Machine-learning estimates for possibly hypothetical materials (not calculations):

compound; method; interface energy per unit area [J m⁻²]
Ba on CdS(000-1); ML-r2SCAN; -4.60
film of NiSb2 on ZnS (001); ML-r2SCAN; 1.01